Estimated by a model fitted to DFT

ZB indium phosphide, complex formed by barium at the indium position and gallium at the indium position by estimated HSE -> E_bind (Ba_In× + Ga_In× → (Ba_In–Ga_In)×, positive = bound) 0.33 eV
beta-gallium(III) oxide, complex formed by nitrogen at the oxygen position and interstitial copper by surrogate HSE -> E_bind (N_O× + Cuᵢ• → (N_O–Cuᵢ)•, positive = bound) 0.75 eV
HfZrO4 (Pc), As on Hf's site next to La on Zr's site, an ordered alloy by ML-HSE -> E_bind (EF at the CBM, positive = bound) 0.02 eV
monoclinic zirconium dioxide, complex formed by tungsten at the zirconium position and interstitial fluorine by ML-HSE -> E_bind (W_Zr•• + Fᵢ× → (W_Zr–Fᵢ)••, positive = bound) -0.01 eV
wurtzite gallium nitride (P6₃mc, #186), complex formed by interstitial manganese and the nitrogen self-interstitial by estimated HSE -> E_bind (neutral defects, positive = bound) 1.76 eV
4H-silicon carbide, complex formed by boron at the carbon position and fluorine at the silicon position by ML-HSE -> E_bind (B_C′ + F_Si•• → (B_C–F_Si)•, positive = bound) 2.93 eV
2H-tungsten disulfide (P6₃/mmc, #194), complex formed by titanium at the tungsten position and zirconium at the tungsten position by ML-HSE -> E_bind (Ti_W× + Zr_W× → (Ti_W–Zr_W)×, positive = bound) 0.17 eV
fluorite calcium fluoride, complex formed by aluminum at the calcium position and interstitial chromium by ML-predicted HSE -> E_bind (Al_Ca′ + Crᵢ′ → (Al_Ca–Crᵢ)′′, positive = bound) 0.85 eV
silicon-I, complex formed by substitutional nitrogen and substitutional tantalum by surrogate HSE -> E_bind (N_Si′ + Ta_Si• → (N_Si–Ta_Si)×, positive = bound) 1.85 eV
anatase (titanium dioxide), complex formed by interstitial chlorine and interstitial manganese by ML-estimated HSE -> E_bind (Clᵢ× + Mnᵢ× → (Clᵢ–Mnᵢ)×, positive = bound) 0.46 eV
sinoite (disilicon dinitride oxide), complex formed by germanium at the silicon position and an oxygen vacancy by estimated HSE -> E_bind (Ge_Si× + V_O× → (Ge_Si–V_O)×, positive = bound) 1.32 eV
alpha-quartz silica (P3₂21, #154), complex formed by sodium at the silicon position and the oxygen self-interstitial by surrogate HSE -> E_bind (Na_Si• + Oᵢ• → (Na_Si–Oᵢ)••, positive = bound) 2.79 eV